According to ML-r2SCAN, monoclinic ErMoO$_4$F (P2$_1$/c) (remark: without LO-TO splitting) has an ω$_{max}$(Γ) of 976 1/cm.

At the ML-r2SCAN+U level, orthorhombic Cu$_4$VO$_4$ (Immm) (remark: without LO-TO splitting) shows an ω$_{max}$(Γ) of 749 1/cm.

According to ML-r2SCAN, VP7Pb6O26 (P-1) (remark: without LO-TO splitting) has an ω$_{max}$(Γ) of 1197 1/cm.

At the ML-r2SCAN level, hexagonal Pm$_7$Si$_3$ (P6$_3$mc) (remark: without LO-TO splitting) shows an ω$_{max}$(Γ) of 236 1/cm.

At the ML-r2SCAN level, orthorhombic BeCr$_3$SnAs$_7$P (Amm2) (remark: without LO-TO splitting) shows an ω$_{max}$(Γ) of 502 1/cm.

At the ML-r2SCAN+rVV10 level, orthorhombic SrSnPo$_2$ (Pmc2$_1$) (remark: without LO-TO splitting) shows an ω$_{max}$(Γ) of 146 1/cm.

At the ML-r2SCAN+rVV10 level, monoclinic KRb3Li4Th4O12 (P2_1) (remark: without LO-TO splitting) shows an ω$_{max}$(Γ) of 700 1/cm.

At the ML-r2SCAN level, trigonal Mg(OH)$_2$·H$_2$O (P31c) (remark: without LO-TO splitting) shows an ω$_{max}$(Γ) of 3775 1/cm.

At the ML-r2SCAN level, orthorhombic Pt$_5$Al$_3$ (Pbam) (remark: without LO-TO splitting) shows an ω$_{max}$(Γ) of 358 1/cm.

At the ML-r2SCAN+U level, rhombohedral ScCr(BO$_3$)$_2$ (R$\bar{3}$) (remark: without LO-TO splitting) shows an ω$_{max}$(Γ) of 1247 1/cm.

At the ML-r2SCAN+U level, tetragonal MnAgMoF$_8$ (I4$_1$md) (remark: without LO-TO splitting) shows an ω$_{max}$(Γ) of 638 1/cm.

At the ML-r2SCAN+rVV10 level, tetragonal Zn$_3$Hg$_3$PdS$_8$ (P4/mnc) (remark: without LO-TO splitting) shows an ω$_{max}$(Γ) of 376 1/cm.

At the ML-r2SCAN+rVV10 level, trigonal NaScTe$_2$ (P$\bar{3}$m1) (remark: without LO-TO splitting) shows an ω$_{max}$(Γ) of 246 1/cm.

At the ML-r2SCAN+U level, tetragonal CoSbO$_4$ (I4$_1$md) (remark: without LO-TO splitting) shows an ω$_{max}$(Γ) of 787 1/cm.

At the ML-r2SCAN level, tetragonal Ni$_5$InAs (P4/mmm) (remark: without LO-TO splitting) shows an ω$_{max}$(Γ) of 305 1/cm.

According to ML-r2SCAN+rVV10, monoclinic Pa$_3$NbGa$_3$Br$_{19}$Cl$_3$ (C2/m) (remark: without LO-TO splitting) has an ω$_{max}$(Γ) of 284 1/cm.